| compound | symmetry | theory | predicted smallest valence-to-conduction band separation at the same k-point [eV] |
|---|---|---|---|
| Ba3Cu4GeMoO11 | C2/c | ML-r2SCAN+U | 1.12 |
| NaMgHgGaTe4 | I-4 | ML-HSE06+D3 | 1.85 |
| PtSb3(PO4)6 | P1 | ML-r2SCAN+U | 1.14 |
| sodium metasilicate (Na2SiO3) | C2/m | ML-hybrid DFT (HSE06) | 6.03 |
| S21H14Al2O2 | P-1 | ML-r2SCAN+rVV10 | 2.88 |
| Y3Th4O12F | R3 | ML-hybrid DFT (HSE06) | 5.98 |
| ordered GeSe0.8S0.2 | Cc | ML-GW (G0W0 from HSE06) | 1.30 |
| Sr8Lu15AuO32 | C2/m | ML-hybrid DFT (HSE06) | 3.15 |
| C9H13F2CuO3 | P-1 | ML-hybrid DFT (HSE06) | 4.19 |
| C18H15NO2 | P-1 | ML-r2SCAN+rVV10 | 2.69 |
| C6H7ClO3 | Pnma | ML-r2SCAN+rVV10 | 3.10 |
| CuZn2GaS4 | I-4 | ML-hybrid DFT (HSE06) | 2.58 |
| SnSe3O8 | Ia-3 | ML-DFT (r2SCAN) | 3.93 |
| Zr5O9 | P-1 | ML-r2SCAN+U | 1.04 |
| ZrRuIrAl | F-43m | ML-hybrid DFT (HSE06) | 0.56 |
| K2HfH6 | P-62m | ML-DFT (r2SCAN) | 4.33 |